Crystal & Method & Remark & Electron tunneling barrier [eV] \\
\hline
amorphous Sc$_{0.9}$P$_{0.1}$O$_{2.05}$–GaN interface & ML-r2SCAN with hybrid band edges & a learned potential made the glass; this method failed a lab check & 2.29 \\